A fitted model's guesses for known or invented materials:

Calculations on amorphous La51Si40Mg9 oxide with ML-DFT-r2SCAN (remark: a learned potential made the glass) yield a total dielectric constant (electronic + ionic) of 15.3. With ML-DFT-r2SCAN, we obtain for glassy 57.3SiO2·25.7BaO·8.8B2O3·8.2Bi2O3 (remark: a learned potential made the glass) a total dielectric constant (electronic + ionic) of 8.8. Calculations on glassy Al0.73Zr0.27O1.014N0.414 with ML-DFT-r2SCAN (remark: a learned potential made the glass) yield a total dielectric constant (electronic + ionic) of 13.7. With ML-DFT-r2SCAN, we obtain for glassy Nb0.53Bi0.47O1.632N0.266 (remark: a learned potential made the glass) a total dielectric constant (electronic + ionic) of 30.1. With ML-DFT-r2SCAN, we obtain for glassy 50.5B2O3·40Ga2O3·9.5SnO2 (remark: a learned potential made the glass) a total dielectric constant (electronic + ionic) of 7.15. Calculations on glassy Al43Ga18Se39 with ML-DFT-r2SCAN (remark: a learned potential made the glass) yield a total dielectric constant (electronic + ionic) of 12.3. Calculations on glassy Ge57Te23S20 with ML-DFT-r2SCAN (remark: a learned potential made the glass) yield a total dielectric constant (electronic + ionic) of 25.5. Calculations on glassy 38.4B2O3·21.6Al2O3·40SiO2 with ML-DFT-r2SCAN (remark: a learned potential made the glass) yield a total dielectric constant (electronic + ionic) of 4.38. With ML-DFT-r2SCAN, we obtain for glassy Fe18Ge26Te11Se45 (remark: a learned potential made the glass) a total dielectric constant (electronic + ionic) of 14.3. With ML-DFT-r2SCAN, we obtain for glassy 41.8Nb2O5·48.2TiO2·9.9SiO2 (remark: a learned potential made the glass) a total dielectric constant (electronic + ionic) of 23.6. Calculations on amorphous Hf70Ti23Zr7 oxide with ML-DFT-r2SCAN (remark: a learned potential made the glass) yield a total dielectric constant (electronic + ionic) of 21.5. With ML-DFT-r2SCAN, we obtain for glassy 31.1Bi2O3·52.7ZrO2·12.2HfO2·4.1Y2O3 (remark: a learned potential made the glass) a total dielectric constant (electronic + ionic) of 24.6. With ML-DFT-r2SCAN, we obtain for glassy 45SiO2·45ZrO2·10TiO2 (remark: a learned potential made the glass) a total dielectric constant (electronic + ionic) of 11.3. With ML-DFT-r2SCAN, we obtain for amorphous Ta41Al36La23 oxide (remark: a learned potential made the glass) a total dielectric constant (electronic + ionic) of 16.3. With ML-DFT-r2SCAN, we obtain for glassy 79MgO·10ZnO·7HfO2·4WO3 (remark: a learned potential made the glass) a total dielectric constant (electronic + ionic) of 12.0. Calculations on glassy 72.6SiO2·20.4P2O5·7Al2O3 with ML-DFT-r2SCAN (remark: a learned potential made the glass) yield a total dielectric constant (electronic + ionic) of 4.14.